{"compound": "AgNbHfLiBr4", "space_group": "P1, no. 1", "method": "ML-r²SCAN, from the Fermi surface", "average plasma frequency ωp [eV]": 1.5}
{"compound": "YFe3Si2", "space_group": "P6/mmm", "method": "ML-r2SCAN", "plasma energy [eV]": 2.0}
{"compound": "Zn2Pt5Mn2", "space_group": "I4/mmm, no. 139", "method": "ML-r2SCAN", "plasma energy [eV]": 3.8}
{"compound": "Ti4VRu3", "space_group": "Pmmm", "method": "ML-r2SCAN", "plasma energy [eV]": 3.5}
{"compound": "A15 BiNb3", "method": "ML-r2SCAN", "plasma energy [eV]": 2.1}
{"compound": "HgFrF5", "space_group": "Imma, no. 74", "method": "ML-r2SCAN", "plasma energy [eV]": 1.4}
{"compound": "Ga2Al2CaSr", "space_group": "P-3m1, no. 164", "method": "ML-r2SCAN", "plasma energy [eV]": 3.8}
{"compound": "PdNi3Sc2Si4", "space_group": "P-4m2, no. 115", "method": "ML-r2SCAN", "plasma energy [eV]": 4.8}
{"compound": "TaB", "space_group": "P63/mmc", "method": "ML-r2SCAN", "plasma energy [eV]": 4.2}
{"compound": "Ba2CuAsP", "space_group": "Pmmn", "method": "ML-r²SCAN+rVV10", "plasma energy [eV]": 2.5}
{"compound": "Mg3Nb6Cu2PtAu4", "space_group": "P4/mmm", "method": "ML-r2SCAN", "plasma energy [eV]": 4.6}
{"compound": "MnCu2Te4", "space_group": "Imma, no. 74", "method": "ML-r2SCAN", "plasma energy [eV]": 3.5}